{"compound": "La2 S5", "space_group": "#12", "system": "(001) facet", "method": "ML-r²SCAN", "ionisation energy [eV]": 6.21}
{"compound": "K2 O4 Pr1 Sb1", "space_group": "#2", "system": "(10-1) facet", "method": "ML-r2SCAN+rVV10", "remark": "4f levels left out", "ionisation energy [eV]": 3.91}
{"compound": "B1 S2 Sr1", "space_group": "#12", "system": "(20-3) facet", "method": "ML-r2SCAN+rVV10", "ionisation energy [eV]": 4.60}
{"compound": "K3SiNiF11", "space_group": "Fm-3m", "system": "(111) surface", "method": "ML-r²SCAN", "ionisation energy [eV]": 8.39}
{"compound": "Ca1 Cs2 F6 Mn1", "space_group": "#225", "system": "(100) facet", "method": "ML-r2SCAN+U+rVV10", "ionisation energy [eV]": 4.38}
{"compound": "Ga3 In1 N4", "space_group": "#31", "system": "(010) facet", "method": "ML-r²SCAN", "ionisation energy [eV]": 5.60}
{"compound": "Al4 As4 O1 Zn1", "space_group": "#160", "system": "(01-18) facet", "method": "ML-r2SCAN+rVV10", "ionisation energy [eV]": 5.41}
{"compound": "Hg1 Se2 Zn1", "space_group": "#33", "system": "(210) facet", "method": "ML-r2SCAN+rVV10", "ionisation energy [eV]": 5.72}